At the ML-r²SCAN+rVV10 level, Rb2SbCl5 (P21/c) shows a shear modulus G of 8 GPa.
According to ML-r2SCAN meta-GGA, Cr3Pd2 (I4/mmm) has a shear modulus G of 68 GPa.
According to ML-r²SCAN+rVV10, Sr3YP3 (C2/c) has a shear modulus G of 28 GPa.
At the ML-r²SCAN+rVV10 level, ordered Ba0.2Sr0.8O (P63/mmc) shows a shear modulus G of 54 GPa.